At the ML-r2SCAN+rVV10 level, Cu4Zr3Sr (P3m1) shows a stiffness coefficient c33 of 105 GPa.